ML estimates for known or invented materials (not first-principles results).

Within ML-r2SCAN meta-GGA, ZrInF<sub>7</sub> [P2<sub>1</sub>] is found to have a gap slope with pressure of 77 meV/GPa.
AgMnSe<sub>2</sub>O<sub>8</sub> [C2/m] was studied in ML-GW (G₀W₀@r2SCAN), where its estimated least direct gap equals 1.89 eV.
In<sub>3</sub>Pd<sub>2</sub>AgYHf<sub>2</sub> [Amm2] was studied in ML-r2SCAN meta-GGA, where its cohesive energy equals 4.44 eV/atom.
Mg<sub>2</sub>GeTe<sub>4</sub> [Pnma] was studied in ML-r2SCAN+rVV10, where its hole density of states mass equals 1.29 m_e.
Within ML-r2SCAN+rVV10 with HSE06 band edges, F-43m AlAs(110) on I-42d MgGeP2(110) is found to have a conduction offset (film less substrate) of 0.00 eV.
Rb2LiAlBr6 [P-3m1] was studied in ML-r2SCAN + SOC, where its valence spin splitting coefficient α equals 0.0000 eV Å.
HfCs<sub>4</sub>Se<sub>4</sub>Br<sub>12</sub>Cl<sub>12</sub> [P2<sub>1</sub>/c] was studied in ML-r2SCAN+rVV10, where its estimated least direct gap equals 2.38 eV.
Within ML-r2SCAN meta-GGA, Al<sub>3</sub>Mn<sub>4</sub>Si [C2/m] is found to have a largest atomic moment of 3.19 μB.
Within ML-r2SCAN meta-GGA, Ag<sub>2</sub>RhBa<sub>2</sub> [P3m1] is found to have an interband ε2 (0.75 eV) of 24.5.
Within ML-r2SCAN meta-GGA, Sr7Zr(GaO3)6 [R-3] is found to have a vibrational free energy (50 K) of 57.6 meV/atom.
Within ML-r2SCAN meta-GGA, Cu<sub>4</sub>ZrGe<sub>2</sub> [P4<sub>2</sub>/mnm] is found to have a cohesive energy of 4.41 eV/atom.
Within ML-r2SCAN with HSE06 band edges, Cl on O's site in InGa7O12 [P-1] (in the growth that favours it most) (remark: further charges may be stable) is found to have a formation energy with Fermi level at valence band top (charge +1) of -1.57 eV.
Within ML-r2SCAN+rVV10, Rh(111) bonded to α-MoB-type WB(112) (remark: this method failed a lab check) is found to have a contact angle of 35 degrees.
Within ML-r2SCAN+U, MgY<sub>2</sub>O<sub>5</sub> [Pnma] is found to have an isochoric specific heat at 298 K of 0.556 J/(g K).
SnAgSbS [R3m] was studied in ML-r2SCAN+rVV10, where its electron mass (in the ab plane) equals 0.191 m_e.
Within ML-r2SCAN meta-GGA, IrNpSrO<sub>6</sub> [P-31c] is found to have a mean field temperature of 106 K.
Ca6HfCoPd6Pt4 [C2/m] was studied in ML-r2SCAN meta-GGA, where its density equals 8.99 g/cm³.
Within ML-r2SCAN meta-GGA, MgNd<sub>2</sub>Ge<sub>2</sub> [P4/mbm] is found to have a daylight through a 10 nm film of 21.8 %.
Within ML-r2SCAN+U, SrCoSiO4 [P63] is found to have a lead of parallel spins over the best other order of -2 meV per magnetic atom.
Within ML-r2SCAN meta-GGA, Li<sub>4</sub>Te<sub>9</sub>Mo<sub>6</sub>IrPb [P1] is found to have a vibrational free energy (50 K) of 29.8 meV/atom.
V<sub>2</sub>LuYO<sub>6</sub> [P2<sub>1</sub>] was studied in ML-r2SCAN+U, where its largest atomic moment equals 1.51 μB.
Zr<sub>3</sub>C<sub>2</sub>S [R-3m] was studied in ML-r2SCAN meta-GGA, where its permittivity at 633 nm (ε1) equals -1.3.
Au5Sb [P4/mmm] was studied in ML-r2SCAN meta-GGA, where its permittivity at 633 nm (ε2) equals 18.0.
Within ML-r2SCAN meta-GGA, Pt<sub>3</sub>Y<sub>2</sub>Ca [P4/mmm] is found to have a longitudinal sound speed of 3.75 km/s.